Estimates for ideal, clean interfaces

compound; theory; ideal work of separation [J/m^2]
Nb2AlC (0001) (P63/mmc) covered by MgAu (100) (Pm-3m); ML-estimated r2SCAN+rVV10; 3.41